Estimates, from a fitted model

For each compound: ML-estimated bandgap [eV]; ML-estimated modulus of compression [GPa]; ML-estimated average volume per atom [Å³]
SrHf0.34Ti0.66O3 = 3.3, 160, 12.51
Ce1 O6 S2 = 3.8, 30, 15.09
Sr3FeRhN6 (R-3c) = 0.58, 110, 14.73
Pt0.95Pd0.05S2 = 0.8, 49, 18.28
Sn3WO3.6N2.4 = 2.2, 40, 16.82
In1 O6 Pb2 Sb1 = 2.8, 140, 13.70
Ga6Fe3Ag2Se13 = 1.7, 45, 23.7
Li1 Sc1 Te2 (Fm-3m) = 1.2, 36, 25.7
Zn0.82Mn0.18Ga2Se4 = 2.4, 47, 24.1
Ho6 O30 Pb1 Te7 Yb4 = 3.0, 90, 14.75
TlGaSiS4 = 3.0, 26, 24.7
Bi1 Co1 S1 = 0.14, 100, 18.26
EuCo2Se4 = 0.43, 67, 20.1
HgZn4Se4S0.85O0.15 = 1.7, 64, 22.9
YZnSbO = 1.1, 76, 19.46
Ba2AgGe3 = 0.33, 48, 27.8